Compound; Space group; Theory; Cohesive energy [eV/atom]
Cd8Zn23MnTe32; P-42m; ML-r2SCAN+rVV10; 2.56
Nb3In4BiS12; F-43m; ML-DFT (r2SCAN); 4.15
Bi12Ni6Au; Im-3; ML-DFT (r2SCAN); 3.07
GaS3; Im-3; ML-DFT (r2SCAN); 3.26
C12Na16K2MgN12O16; C2/m; ML-r2SCAN+rVV10; 4.93
Mo2ZrC5; Pmma; ML-DFT (r2SCAN); 6.99
Ca2TaF9; P-3m1; ML-r2SCAN+rVV10; 5.66
Li2TeO3; P21/c; ML-DFT (r2SCAN); 4.08